Estimates for ideal, clean interfaces

a tetragonal Mo<sub>5</sub>Si<sub>3</sub>(100)/ferroelectric orthorhombic HfO<sub>2</sub>(100) junction was studied in surrogate r²SCAN+rVV10 (remark: this method failed a lab check: work of separation), where its work of separation W<sub>sep</sub> equals 1.91 J m⁻². Within surrogate r²SCAN+rVV10, Fm-3m AgBr(100) on Ibam Na3AgO2(110) is found to have a work of separation W<sub>sep</sub> of 0.91 J m⁻². Cmmm Ta5B6(111) on Pnma PtSi(011) was studied in surrogate r²SCAN+rVV10, where its work of separation W<sub>sep</sub> equals 3.07 J m⁻². Within surrogate r²SCAN+rVV10, a hexagonal NbB<sub>2</sub>(10-11)/cubic LaMg(100) junction is found to have a work of separation W<sub>sep</sub> of 2.56 J m⁻². Within surrogate r²SCAN+rVV10, a cubic LaSn<sub>3</sub>(110)/orthorhombic CaZrO<sub>3</sub>(100) junction (remark: this method failed a lab check: work of separation) is found to have a work of separation W<sub>sep</sub> of 1.02 J m⁻². Within surrogate r²SCAN+rVV10, a tetragonal NbAs(101)/orthorhombic BaPdS<sub>2</sub>(110) junction (remark: this method failed a lab check: work of separation) is found to have a work of separation W<sub>sep</sub> of 0.76 J m⁻². the Pb(111)–TiAl-terminated Ti<sub>3</sub>AlN(001) interface was studied in surrogate r²SCAN+rVV10 (remark: this method has passed no lab check, and failed one on pairs that react), where its work of separation W<sub>sep</sub> equals 1.64 J m⁻². Within surrogate r²SCAN+rVV10, the CuPd(110)–KCl(001) interface (remark: this method failed a lab check: a work of adhesion's change between two substrates) is found to have a work of separation W<sub>sep</sub> of 0.54 J m⁻².